Approximate values from a learned model for materials that may not exist:

compound & symmetry & functional & energy at which direct absorption first reaches 10 per micrometre [eV] \\
\hline
tetragonal K2S5 & P-4m2, No. 115 & ML-r2SCAN+rVV10 shifted to the HSE06 gap & 3.35 \\
CsKCuP & P21/m & ML-r2SCAN+rVV10 shifted to the HSE06 gap & 2.37 \\
monoclinic PuTiO4 & C2/c, No. 15 & ML-r2SCAN shifted to the HSE06 gap & 3.80 \\
monoclinic Ba4Te3Se & Cm, No. 8 & ML-r2SCAN+rVV10 shifted to the HSE06 gap & 3.03 \\
trigonal Cs2LiRbF6 & P-3m1, No. 164 & ML-r2SCAN shifted to the HSE06 gap & 3.99 \\
Cs2SnI2Cl2 & I4/mmm & ML-r2SCAN+rVV10 shifted to the HSE06 gap & 2.77 \\
rhombohedral RbUCl6 & R-3m, No. 166 & ML-r2SCAN+U+rVV10 shifted to the HSE06 gap & 4.10 \\
monoclinic C13H8ZnN7S & P21/m, No. 11 & ML-r2SCAN+rVV10 shifted to the HSE06 gap & 3.01 \\
triclinic CsMnLu2O8 & P-1, No. 2 & ML-r2SCAN+U shifted to the HSE06 gap & 2.32 \\
K3AgCl4 & Pmn21 & ML-r2SCAN shifted to the HSE06 gap & 6.05 \\
monoclinic BeSnP4O12 & C2/m, No. 12 & ML-r2SCAN shifted to the HSE06 gap & 5.93 \\
triclinic Al2O(AsO4) & P-1, No. 2 & ML-r2SCAN shifted to the HSE06 gap & 5.64 \\
hexagonal Lu(OH)3 & P63/m, No. 176 & ML-r2SCAN shifted to the HSE06 gap & 6.85 \\
CsAcNp2O7 & P4/mmm & ML-r2SCAN shifted to the HSE06 gap & 3.68 \\
RbPuSe4 & P4/nbm & ML-r2SCAN shifted to the HSE06 gap+SOC & 2.32 \\
rhombohedral MgMoF6 & R-3, No. 148 & ML-r2SCAN+U shifted to the HSE06 gap & 5.58 \\
rhombohedral C22B28Cl6O9 & R3m, No. 160 & ML-r2SCAN+rVV10 shifted to the HSE06 gap & 3.80 \\
rhombohedral Fr2HfW3O12 & R-3m, No. 166 & ML-r2SCAN shifted to the HSE06 gap & 4.32 \\
monoclinic Rb2GeCa2Se4 & C2/m, No. 12 & ML-r2SCAN+rVV10 shifted to the HSE06 gap & 2.84 \\
monoclinic Ba3Ag4F18 & P21/m, No. 11 & ML-r2SCAN shifted to the HSE06 gap & 3.32 \\
hexagonal BaBe2(BO3)F3 & P6322, No. 182 & ML-r2SCAN+rVV10 shifted to the HSE06 gap & 9.31 \\
monoclinic CsCu2(SO4)2(OH)2 & C2/m, No. 12 & ML-r2SCAN shifted to the HSE06 gap & 2.36 \\
monoclinic Cs2Hf2Mg3Sn3Se14 & Cm, No. 8 & ML-r2SCAN+rVV10 shifted to the HSE06 gap & 2.71 \\
monoclinic Ag4Mn2(P2O7)F6 & P2/c, No. 13 & ML-r2SCAN+U shifted to the HSE06 gap & 3.32 \\
Nd2O2(ZrN2) & P63/mmc & ML-r2SCAN shifted to the HSE06 gap & 3.35 \\
trigonal Ni3CoNb2O9 & P-3m1, No. 164 & ML-r2SCAN+U shifted to the HSE06 gap & 3.98 \\
rhombohedral RbTlNi4O12 & R-3m, No. 166 & ML-r2SCAN shifted to the HSE06 gap & 2.51 \\
AgCuAl2O4 & P-6m2 & ML-r2SCAN shifted to the HSE06 gap & 3.79 \\
triclinic Rb3Fe2Sb2I6F12 & P-1, No. 2 & ML-r2SCAN+U shifted to the HSE06 gap & 2.23 \\
Ca2Ge(PO4)2 & C2/m & ML-r2SCAN shifted to the HSE06 gap & 5.70 \\
K2Rb10Li3Rh5Br30 & Cmce & ML-r2SCAN+rVV10 shifted to the HSE06 gap & 2.95 \\
CsNbF6 & P21 & ML-r2SCAN shifted to the HSE06 gap & 7.91 \\